Estimates for ideal, clean interfaces

According to surrogate r2SCAN+rVV10, a film of As2Se3(010) [P21/c] on KSmS2(10-14) [R-3m] has an interfacial work of separation of 0.3 J m⁻².

According to surrogate r2SCAN+rVV10, a film of K2Se3(010) [Cmc21] on ZrO2(001) [P42/nmc] has an interfacial work of separation of 0.5 J m⁻².

According to surrogate r2SCAN+rVV10, a film of YbHg(110) [Pm-3m] on TaN(10-10) [P-6m2] has an interfacial work of separation of 2 J m⁻².

At the surrogate r2SCAN+rVV10 level, a film of ScPtSb(110) [F-43m] on Ga2Se3(010) [Cc] shows an interfacial work of separation of 1.2 J m⁻².